These calculated values have been blurred a little, so none is exact

Crystal	Case	Method	Remark	Binding energy (positive if they attract) (Fermi level at the conduction band's bottom) [eV]
2H-WS2	defect pair of Cl at the S position and a W vacancy	approximate HSE06	v_W(-3) may not be converged	2.19